compound, space group, case, theory, remark, result
Ca12Si3O16(OH)4, "P-421c, No. 114", "Mg dopant on a Ca site, at the defect's most favorable μ limit", ML-r²SCAN with HSE06 band edges, further charges may be stable, formation energy ΔEf with the Fermi level at the center of the bandgap 0.56 eV
"amorphous titanium hafnium silicon oxide (Hf/(Ti+Hf+Si) = 0.17, Si/(Ti+Hf+Si) = 0.16)", -, -, ML-r²SCAN+rVV10, a learned potential made the glass, mass density 4.63 g/cm³
amorphous Zn75Ge14In11 oxide, -, -, ML-r²SCAN+rVV10, a learned potential made the glass, mass density 5.55 g/cm³
Ta(110) on NbSi2(11−21) (C40 structure), -, -, ML-r²SCAN+rVV10, this method failed a lab check, ideal work of separation 4.48 J/m^2
TbScSiO5, P4/nmm, -, ML-r²SCAN, -, formation energy -3.54 eV/atom
Pm3LuCd3P4IrPd12, "Pm, No. 6", -, "ML-r²SCAN, quasi-harmonic to first order", -, r²SCAN orientation-averaged coefficient of linear thermal expansion at 300 K 12.8 10⁻⁶/K
Hf2Pd3Sn, "P-3m1, No. 164", -, ML-r²SCAN, -, shear modulus 30.4 GPa
BaSrNdGaO12, "Cmcm, No. 63", -, ML-r²SCAN, without LO-TO splitting, highest optical phonon frequency at Γ 1172 cm⁻¹
Ag2GeO3(011) with an Ac(100) overlayer, -, -, ML-r²SCAN+rVV10, this method failed a lab check, ideal work of separation 4.05 J/m^2
"amorphous Ge–Si–As–Se–S (22 at.% Ge, 13 at.% Si, 25 at.% As, 10 at.% Se and 30 at.% S)", -, -, an ML model of a learned potential, -, mass density 3.40 g/cm³
LiCu3Ni3Sc(Ta2O7)4, "I-4, No. 82", -, ML-r²SCAN+U, -, incompressibility 192 GPa
Au3Ge, R-3, -, ML-r²SCAN, -, incompressibility 109 GPa
"amorphous B-Al-Ta-O-N (cation ratio B:Al:Ta = 41:41:18, N/(N+O) = 0.34)", -, -, ML-r²SCAN+rVV10, a learned potential made the glass, modulus of elasticity 124 GPa
Bi4FeSe7, "P-3m1, No. 164", -, ML-HSE06+D3, -, predicted Eg 0.98 eV
NaLaFN, "Pbcm, No. 57", -, ML-r²SCAN, -, mh 1.68 m_e
KCd2InS4, "R32, No. 155", (01-15) slab, ML-r²SCAN+rVV10, -, ionization potential 5.48 eV
Li2YMg2F9, Pm-3m, Te on F's site, ML-HSE, further charges may be stable, E(0/-1) - E_VBM 5.43 eV
SrYNaTe3, "Cmcm, No. 63", "(0 0 1) slab, from the bulk band edges", ML-r²SCAN+rVV10, -, ionization potential 4.88 eV
BaRa4Se12O17, "P-1, No. 2", -, ML-r²SCAN+rVV10, without LO-TO splitting, highest optical phonon frequency at Γ 851 cm⁻¹
Pb(111) in contact with β-silicon nitride-structured Si3N4(10−10), -, -, ML-r²SCAN+rVV10 with HSE06 band edges, -, barrier height ΦBn 3.60 eV
IrO2/diamond(111) interface, -, -, ML-r²SCAN with HSE06 band edges, this method failed a lab check, barrier height ΦBn 4.19 eV
Cd2SiS4, "I-4, No. 82", -, ML-B3LYP, without LO-TO splitting, highest optical phonon frequency at Γ 520 cm⁻¹
"amorphous Si-B-Zr-O-N (cation ratio Si:B:Zr = 73:24:3, N/(N+O) = 0.55)", -, -, ML-r²SCAN with HSE06's shift, a learned potential made the glass; this method failed a lab check, predicted Tauc gap 4.19 eV
Ca3TcO6, "R-3, No. 148", temperature: 300, ML-r²SCAN, -, mean κ_lat at 300 K with no phonon–isotope scattering (r2SCAN phonon BTE) 6.0 W m-1 K-1
CaHf15Ti15SiO48, "P1, No. 1", -, ML-r²SCAN+U, -, incompressibility 172 GPa
amorphous ZnWSiOx (Zn:W:Si = 68:16:16), -, -, ML-r²SCAN+rVV10, a learned potential made the glass, ΔE_form -2.03 eV/atom
Co2IrRu, "Fm-3m, No. 225", "Co/Ir site exchange, charge: 0", ML-r²SCAN, -, energy cost of swapping two nearby atoms -0.06 eV
CsK3Ag2Te2, "Pm, No. 6", -, ML-r²SCAN+rVV10, -, formation energy -0.75 eV/atom
Al9In26As4P31, "I-4m2, No. 119", Mg dopant on an Al site, ML-r²SCAN+rVV10 with HSE06 band edges, further charges may be stable, E(0/-1) - E_VBM 0.05 eV
In2TiF6, "Pnma, No. 62", -, ML-r²SCAN, -, predicted Eg 2.04 eV
BeY2Te4, "I-4, No. 82", Te-on-Y antisite defect, ML-HSE, further charges may be stable, E(+1/0) - E_VBM 0.47 eV
Hf6PdAu, "Amm2, No. 38", -, ML-r²SCAN, -, predicted Eg 0.00 eV